Estimated by a model fitted to DFT

Calculations on RuO2(101) covered by Au(001) with ML-r2SCAN+rVV10 (remark: this method has passed no lab check, and failed one on pairs that react) yield a work of separation of 1.24 J/m². With ML-r2SCAN+rVV10, we obtain for F-43m CuI(100) on a Pm-3m SrTiO3(100) substrate a work of separation of 0.6 J/m². With ML-r2SCAN+rVV10, we obtain for P63/mmc Lu(0001) on a Fm-3m LaS(100) substrate a work of separation of 1.59 J/m². Calculations on Fm-3m Rh(110) on an Immm Ti3B4(001) substrate with ML-r2SCAN+rVV10 yield a work of separation of 5.12 J/m². Calculations on Fd-3m ZrW2(110) on Pm-3m TaIr3(100) with ML-r2SCAN+rVV10 yield a work of separation of 5.47 J/m². With ML-r2SCAN+rVV10, we obtain for R-3m PtCoO2(0001) on a R-3m KLaTe2(0001) substrate (remark: this method failed a lab check: work of separation) a work of separation of 1.07 J/m². With ML-r2SCAN+rVV10, we obtain for P63/mmc La(0001) on a P4132 Mo3Al2C(110) substrate a work of separation of 3.21 J/m². With ML-r2SCAN+rVV10, we obtain for I4/mmm In(001) on a P42/mnm MnF2(100) substrate (remark: this method failed a lab check: work of separation) a work of separation of 0.4 J/m². Calculations on R-3c Ti2O3(01-12) on a P63/mmc Ru(10-11) substrate with ML-r2SCAN+rVV10 yield a work of separation of 3.31 J/m². Calculations on Fm-3m Pd(100) on an I-4 ZnIn2Se4(100) substrate with ML-r2SCAN+rVV10 (remark: this method failed a lab check: work of separation) yield a work of separation of 2.02 J/m². With ML-r2SCAN+rVV10, we obtain for Sr(001) on YB6(111) (calcium hexaboride structure) (remark: this method has passed no lab check, and failed one on pairs that react) a work of separation of 1.25 J/m². Calculations on Pnma Co2Si(001) on a P4/mbm Hf3Ge2(110) substrate with ML-r2SCAN+rVV10 yield a work of separation of 4.62 J/m². With ML-r2SCAN+rVV10, we obtain for P63/mmc Mg(0001) on R-3m RbSmS2(0001) (remark: this method failed a lab check: work of separation) a work of separation of 0.19 J/m². Calculations on Cu(001) on Si-ended Ti3SiC2(0001) (312 MAX structure) with ML-r2SCAN+rVV10 (remark: this method has passed no lab check, and failed one on pairs that react) yield a work of separation of 3.35 J/m². Calculations on I4/mmm HfH2(112) on a Fm-3m Pt(110) substrate with ML-r2SCAN+rVV10 yield a work of separation of 4.4 J/m². Calculations on P-4m2 Ga2AsP(100) [zincblende (110)] on Cc Ga2Se3(010) with ML-r2SCAN+rVV10 yield a work of separation of 1.38 J/m². With ML-r2SCAN+rVV10, we obtain for Im-3m Cs(110) on a Pm-3m TmTl(110) substrate a work of separation of 0.65 J/m². With ML-r2SCAN+rVV10, we obtain for Pm-3n Nb3Ge(100) on a Fm-3m SrO(100) substrate (remark: this method failed a lab check: work of separation) a work of separation of 1.64 J/m². Calculations on P63/mmc WS2(0001) on F-43m GaP(100) with ML-r2SCAN+rVV10 yield a work of separation of 0.31 J/m². With ML-r2SCAN+rVV10, we obtain for rock salt-structured TaN(001) covered by Rh(111) (remark: this method has passed no lab check, and failed one on pairs that react) a work of separation of 4.59 J/m². With ML-r2SCAN+rVV10, we obtain for I4/mmm Y2BiO2(103) on an I41/amd Mo2N(100) substrate a work of separation of 1.92 J/m². With ML-r2SCAN+rVV10, we obtain for I4/mmm Pr2O2Te(103) on a Pnma BiCuS2(001) substrate a work of separation of 0.79 J/m². Calculations on F-43m AlSb(111)B on R-3 MnTiO3(0001) with ML-r2SCAN+rVV10 yield a work of separation of 1.41 J/m². Calculations on Fd-3m ZnGa2O4(111) on a Pm-3m CsBr(110) substrate with ML-r2SCAN+rVV10 yield a work of separation of 1.03 J/m².